Estimates, from a fitted model

# ML-estimated bandgap [eV]; ML-estimated formation enthalpy [eV/atom]
K₃NaSi₃O₈ = 6.52 -2.8
CuLaI₄ = 3.08 -1.3
Tb₀.₉₇Ho₀.₀₃Bi₂IO₄ = 2.05 -2.0
Ta₃I₈ = 0.55 -0.53
In₂Se₂.₈₉Te₀.₁₁ = 1.64 -0.61
In₂AlBiS₆ = 1.78 -0.76
IrSO₃ = 2.96 -1.0
Sr3Ge(YSe4)2 = 2.13 -1.8
EuCu₂ZrS₄ = 1.79 -1.4
monoclinic KGeTmS₃ (No. 14) = 2.44 -1.5
Tl₄Cd₀.₉₇Ca₀.₀₃I₆ = 2.80 -0.67
Hg3PSe4Cl (P63mc) = 2.30 -0.32
Cd₂H₆C₆N₉Br = 4.75 0.12
EuPr₂ZnS₅ = 1.88 -2.1
K₃In₃Si₇S₂₀ = 3.15 -1.0
Pd₀.₈₀₈₃O₀.₁₄₂₆Cu₀.₀₁₄₁S = 0.67 -0.35